Machine-learning estimates, not calculations

{"formula": "beta-Si3N4", "case": "substitutional As on the Si site adjacent to the Si-on-N substitution", "xc": "ML-predicted HSE06", "remark": "shallow levels aren't counted", "-1/-2 charge-state transition energy above the VBM [eV]": 4.33}
{"formula": "monoclinic HfO2", "case": "one S atom in place of a host O atom and C at an interstitial site on neighbouring sites", "xc": "ML-predicted HSE06", "remark": "shallow levels aren't counted", "thermodynamic charge transition level (+2/0) from the valence band [eV]": 2.97}
{"formula": "tungstenite (WS2)", "sg": "P63/mmc", "case": "one Sr atom in place of a host W atom in the first coordination shell of Mo occupying one W site", "xc": "surrogate HSE06", "remark": "shallow levels aren't counted", "-1/-2 ionization level above the VBM [eV]": 0.77}
{"formula": "hexagonal La2O3", "sg": "P-3m1", "case": "C_i defect as a nearest neighbour of the Mn_La substitutional defect", "xc": "surrogate HSE06", "remark": "shallow levels aren't counted", "thermodynamic +5/+4 level above the valence band [eV]": 0.81}
{"formula": "bulk hexagonal BN", "case": "single Ca atom replacing B paired with the V_B defect at nearest-neighbour distance", "xc": "surrogate HSE06", "remark": "shallow levels aren't counted", "transition level above valence band (-1/-2) [eV]": 3.94}
{"formula": "monoclinic ZrO2", "sg": "P21/c", "case": "first-neighbour pair formed by Nb on the Zr sublattice and Te substituting for O", "xc": "ML-HSE06", "remark": "shallow levels aren't counted", "ε(0/-1) above the valence band maximum [eV]": 4.28}
{"formula": "2H-WSe2", "case": "Be_i interstitial beside Fe on the W site", "xc": "ML-estimated HSE06", "remark": "shallow levels aren't counted", "transition level for +2/0 relative to the VBM [eV]": 0.15}
{"formula": "wurtzite ZnO", "sg": "P63mc", "case": "Sn on Zn's site next to interstitial Li", "xc": "ML-HSE06", "remark": "shallow levels aren't counted", "ε(+3/+1) referenced to the valence band edge [eV]": 1.92}